These calculated values have been blurred a little, so none is exact

At the approximate hybrid DFT (HSE06) level, the C_Al-Cl_O associate in α-Al2O3 (R-3c, no. 167) (remark: C_Al–Cl_O(-2) can rearrange into a lower defect; C_Al–Cl_O(-2) has rearranged away from the named sites; C_Al–Cl_O(-3) has rearranged away from the named sites; C_Al–Cl_O can rearrange into a lower defect) shows a transition level ε(2-/3-) measured from the VBM of 6.51 eV.

At the approximate DFT (r2SCAN) level, C-vacancy-assisted migration of C-site In in diamond-cubic C (Fd-3m, no. 227) (2- charge state, unpaired electrons: 1) (remark: r2SCAN's barrier changed by -0.86 eV from the smaller supercell to the larger, so it may not be converged in the cell's size) shows a three-dimensional migration energy of 10.19 eV.

According to approximate hybrid DFT (HSE06), Zn-vacancy-assisted migration of Zn-site Li in wurtzite ZnO (P63mc, no. 186) (3- charge state) (remark: The guest and the vacancy have formal charges of one sign, so they may repel, and be kept together only by the definition) has an energy barrier for migration within the (0 0 1) plane of 1.19 eV.

At the approximate hybrid DFT (HSE06) level, N on O's site next to a vacancy of Al in rhombohedral LaAlO3 (R-3c) shows a transition level ε(2+/+) measured from the VBM of 1.64 eV.

At the approximate hybrid DFT (HSE06) level, N on O's site next to a vacancy of O in HfO2 (Pca21) (remark: a level of N_O–v_O may be missing) shows a transition level ε(3+/+) measured from the VBM of 1.88 eV.

According to approximate DFT (r2SCAN), Ge migration by the vacancy mechanism in SiC (P63mc) (4H, on Si's site, paired with a vacancy of Si, charge 0, unpaired electrons: 2) has a migration energy barrier E_mig (for transport at least along [2 1 0]) of 4.03 eV.

According to approximate hybrid DFT (HSE06), N on S's site next to Nb on W's site in 2H-WS2 (P63/mmc) has a pair binding energy (energy released on pairing) for (N_S-Nb_W)^2- from N_S^- + Nb_W^- of -0.43 eV.

According to approximate DFT (r2SCAN), Cu interstitial migration in bixbyite Sc2O3 (Ia-3, no. 206) (1+ charge state) has a three-dimensional migration energy of 0.42 eV.